Ti2IrC2 [P4/mbm] by ML-r²SCAN -> Debye temperature 608 K
Ge₄MgNi₃Sr₂ [P-4m2] by ML-r²SCAN -> Debye temperature 346 K
NaPt₂S₃ [R-3m] by ML-r²SCAN -> Debye temperature 211 K
InNb₃Si₂Zr₃ [P4/mmm] by ML-r²SCAN -> Debye temperature 375 K
Cu₂La₅Sn [I4/mcm] by ML-r²SCAN -> Debye temperature 151 K
Al₄F₂₈KNa₇Ni₄ [P2₁] by ML-r2SCAN+U -> Debye temperature 474 K
O₆PbPtSr₂ [C2/m] by ML-r2SCAN+U -> Debye temperature 306 K
Ca₂F₆Fe [C222₁] by ML-r2SCAN+U -> Debye temperature 401 K
Ba₃O₁₇Sr₃Ti₄Zr [P-4] by ML-r2SCAN+U -> Debye temperature 551 K
Pt₉ZnZr₂ [P4/mmm] by ML-r²SCAN -> Debye temperature 310 K
Mo₅Pt₂ [R-3m] by ML-r²SCAN -> Debye temperature 375 K
Cr2Pd2Zn3 [I4/mmm] by ML-r²SCAN -> Debye temperature 337 K
RhW2Br4 [Cmcm] by ML-r2SCAN+rVV10 -> Debye temperature 140 K
Au₃GeMg₄ [P4/mmm] by ML-r²SCAN -> Debye temperature 215 K
Ag₃Ge₂Se₂₁SiY₉ [P-31c] by ML-r²SCAN -> Debye temperature 215 K
Bi₄KNaO₁₂V₂ [P1] by ML-r2SCAN+rVV10 -> Debye temperature 263 K
Y6TiTe2 [P-62m] by ML-r²SCAN -> Debye temperature 270 K
Hf₂InPd₃ [P-3m1] by ML-r²SCAN -> Debye temperature 219 K
TbAl2F9 [Pnma] by ML-r²SCAN -> Debye temperature 503 K
MgCr2Pt9 [P4/mmm] by ML-r²SCAN -> Debye temperature 316 K
AlAu₂Mg [P4/mmm] by ML-r²SCAN -> Debye temperature 228 K
Au₂CaGaP [P2₁/c] by ML-r²SCAN -> Debye temperature 206 K
Ba2MgZn [Cmcm] by ML-r²SCAN -> Debye temperature 146 K
NbSiTi [P4/nmm] by ML-r²SCAN -> Debye temperature 429 K
Br₂HgN₂P₁₀Rb₈S₂ [C2/c] by ML-r2SCAN+rVV10 -> Debye temperature 175 K
Ba2As3PtGa4 [P-4m2] by ML-r²SCAN -> Debye temperature 222 K
Ru2Co2Cu2GaAl [P-4m2] by ML-r²SCAN -> Debye temperature 412 K
Sb₂Y₅ [Cmcm] by ML-r²SCAN -> Debye temperature 266 K
O₃ScZn₂ [Immm] by ML-r²SCAN -> Debye temperature 514 K
CaHgP [P63/mmc] by ML-r²SCAN -> Debye temperature 237 K
Al₄Ca₂Ir₃Rh₃ [P2/m] by ML-r²SCAN -> Debye temperature 378 K
GeHg₂Ni [P6₃/mmc] by ML-r²SCAN -> Debye temperature 146 K